CuPd (110) deposited on Li-terminated LiAlO2 (101) (γ-LiAlO2 type); ML-r²SCAN+rVV10 with HSE06 band edges; electron barrier 3.12 eV
Na5 Te5 Ti4 (Imm2); ML-r2SCAN; formation energy -0.84 eV per atom
Ca1 Mg2 N1 Sb1 (P4/mmm); ML-r2SCAN; predicted band gap 0.20 eV
Si channel with a Mg0.5Si0.5O1.09N0.27 dielectric; ML-r²SCAN with hybrid band edges (remark: a learned potential made the glass; this method failed a lab check); electron barrier 1.90 eV